Estimates for ideal, clean interfaces

At the ML-r2SCAN+rVV10 level, Hf5Ge3(10-10) covered by Ca(100) shows a work of separation of 1.88 J/m².